Estimated by a model fitted to DFT

MnGa(001) on a HfRu(100) substrate by ML-r2SCAN+rVV10 -> work of separation 4.3 J m-2
trititanium aluminide (0001) on a V2GaC(0001) substrate by ML-r2SCAN+rVV10 -> work of separation 5.2 J m-2
Fd-3m HfW2(110) on P63/mcm Ti5Si3(10-10) by ML-r2SCAN+rVV10 -> work of separation 5.3 J m-2
Zr3Te(110) on a scandium vanadate (101) substrate by ML-r2SCAN+rVV10 (remark: this method failed a lab check: work of separation) -> work of separation 2.9 J m-2